Estimated by a model fitted to DFT

With surrogate DFT (r2SCAN), we obtain for tungsten diffusing interstitially in rhombohedral aluminum oxide [R-3c] (corundum, triply positive) a migration barrier of 3.56 eV.